Estimates for ideal, clean interfaces

Q: What does ML-r2SCAN+rVV10 give for the ScAl3(111) (Pm-3m)/NaBiO3(0001) (R-3) interface (remark: this method failed a lab check: work of separation)?
A: The work per unit area to separate the interface into two free surfaces is 6.2 J/m².

Task: estimate the ML-r2SCAN+rVV10 result for the Yb(100) (Fm-3m)/MgO(100) (Fm-3m) interface (remark: this method failed a lab check: work of separation).
Answer: work per unit area to separate the interface into two free surfaces 0.4 J/m²

Q: What does ML-r2SCAN+rVV10 give for the Nb(100) (Im-3m)/VB(010) (Cmcm) interface?
A: The work per unit area to separate the interface into two free surfaces is 5 J/m².

Task: estimate the ML-r2SCAN+rVV10 result for the PaIr3(100) (Pm-3m)/TaO2(100) (P4_2/mnm) interface.
Answer: work per unit area to separate the interface into two free surfaces 2.3 J/m²

Q: What does ML-r2SCAN+rVV10 give for P63/mmc C(0001) on Im-3m Li(100)?
A: The work per unit area to separate the interface into two free surfaces is 0.8 J/m².

Q: What does ML-r2SCAN+rVV10 give for the In(101) (I4/mmm)/Sr2Ta2O7(010) (Cmcm) interface (remark: this method failed a lab check: work of separation)?
A: The work per unit area to separate the interface into two free surfaces is 0.5 J/m².

Q: What does ML-r2SCAN+rVV10 give for the interface between Re(0001) and PtSi(011) (remark: this method has passed no lab check, and failed one on pairs that react)?
A: The reversible work per unit area to separate the interface into two free surfaces is 3.4 J/m².

Task: estimate the ML-r2SCAN+rVV10 result for Pnma NiSi(001) on Fd-3m C(100) (remark: this method failed a lab check: work of separation).
Answer: work per unit area to separate the interface into two free surfaces 3.4 J/m²